Task: estimate the ML-r2SCAN+rVV10 result for As and Nb on each other's sites in NbBi2Sb5As (space group C2) (charge: 0).
Answer: total energy change on exchanging the positions of two nearby atoms 2.26 eV

Task: estimate the ML-DFT-r2SCAN result for the Bi–Si antisite pair in Si$_{3}$Bi$_{2}$O$_{9}$ (space group P2$_{1}$2$_{1}$2) (charge: 0).
Answer: total energy change on exchanging the positions of two nearby atoms 2.74 eV

Q: What does ML-DFT-r2SCAN give for Au and Ga on each other's sites in Au4Ga3Sb3 (space group P3m1) (charge: 0)?
A: The total energy change on exchanging the positions of two nearby atoms is 0.24 eV.

Q: What does ML-DFT-r2SCAN give for the K–La antisite pair in K$_{3}$LaSb$_{2}$ (space group P-3m1) (charge: 0)?
A: The total energy change on exchanging the positions of two nearby atoms is 0.63 eV.